Rough figures, taken from calculations and perturbed at random

A F(O)-Y(La) pair in hexagonal lanthanum(III) oxide [P3̄m1] was studied in approximate HSE06 (remark: a level of F_O(0) may be missing), where its Eb (neutral defects, positive means attraction) equals 0.05 eV.

N on O's site next to a vacancy of Al in θ-Al2O3 [C2/m] was studied in approximate HSE06 (remark: N_O–v_Al can rearrange into a lower defect), where its Eb (neutral defects, positive means attraction) equals 4.35 eV.